Learned estimates of DFT results for materials that may not exist (not simulated directly):

With ML-r2SCAN, we obtain for Ni₃Fe₂GeTe₅ in R3m, rhombohedral a log moment slope with log volume of 0.8.
With ML-r²SCAN+U, we obtain for FeLiCs₂F₆ in R-3m, rhombohedral a log moment slope with log volume of 0.0.